Predictions of a model fitted to DFT for real and hypothetical materials:

Task: estimate the ML-hybrid DFT (HSE06) result for the BaMnSc₂S₅ (110) surface (Pmc2₁, orthorhombic) (from the bulk band edges).
Answer: ionization potential 5.87 eV

Q: What does ML-hybrid DFT (HSE06) give for the ScSbO₄ (103) surface (I4₁/amd, tetragonal) (from the bulk band edges)?
A: The ionization potential is 8.73 eV.